Values estimated by a neural network for possibly hypothetical materials:

| Compound | Symmetry | Method | Frequency of the highest polar LO mode [1/cm] |
|---|---|---|---|
| tetragonal AlNaSiO4 | I-4 | ML-DFT-r2SCAN | 1106 |
| TlCuSnS3 | I-4m2 | ML-DFT-r2SCAN | 344 |
| orthorhombic VAlO3 | Pnma | ML-r2SCAN+U and HSE06 | 825 |
| rhombohedral NaIn3Cr2O14H6 | R-3m | ML-DFT-r2SCAN | 3727 |
| CaNiO3 | R3 | ML-r2SCAN+U and HSE06 | 712 |
| tetragonal Mg2CO4 | P4_122 | ML-DFT-r2SCAN | 1507 |
| CrSeBr | Pmmn | ML-r2SCAN+U+rVV10 and HSE06 | 313 |
| trigonal Pb3Cr3Ge2VO14 | P321 | ML-DFT-r2SCAN | 860 |
| monoclinic AlLaSr2O5 | P2_1 | ML-DFT-r2SCAN | 812 |
| hexagonal MgY4OSe6 | P6_3mc | ML-r2SCAN and PBEsol+U | 451 |
| orthorhombic CdCs2GeS4 | Pmn2_1 | ML-DFT-r2SCAN | 407 |
| monoclinic GeBr2F10 | P2_1/c | ML-r2SCAN+rVV10 and r2SCAN | 720 |
| RbCd2F5 | Immm | ML-DFT-r2SCAN | 477 |
| orthorhombic GaZnON | Pca2_1 | ML-DFT-r2SCAN | 727 |
| KMnScTe3 | Cmcm | ML-r2SCAN+rVV10 and r2SCAN | 250 |
| monoclinic calcium pyrosulfate | P2_1 | ML-DFT-r2SCAN | 1372 |